Machine-learning estimates, not calculations

| compound | symmetry | case | functional | remark | result |
|---|---|---|---|---|---|
| orthorhombic HfO$_{2}$ | Pca2$_{1}$, orthorhombic | pair made of a Lu substitutional on Hf and a Ti substitutional on Hf | ML-DFT-HSE06 | shallow levels aren't counted | transition level above valence band (-2/-3) 5.37 eV |
| wurtzite GaN | - | pair made of an In substitutional on Ga and the N vacancy | ML-estimated DFT-HSE06 | shallow levels aren't counted | transition level above valence band (0/-1) 3.19 eV |